an ML model of a learned potential gives amorphous silicon strontium magnesium oxide (Sr/(Si+Sr+Mg) = 0.37, Mg/(Si+Sr+Mg) = 0.12) a density of 3.33 g/cm3.
ML-HSE06 gives V(Se$_{4}$O$_{4}$)F·2H$_{2}$O [#14] an estimated energy band gap of 2.65 eV.
ML-r²SCAN+rVV10 predicts that H30C23S3N4O11 [C2] has a shear modulus G of 6.3 GPa.
ML-r²SCAN+rVV10 gives Np$_{3}$YBa$_{2}$Rb$_{4}$S$_{11}$ [#123] a m$_{h}$* of 3.02 m₀.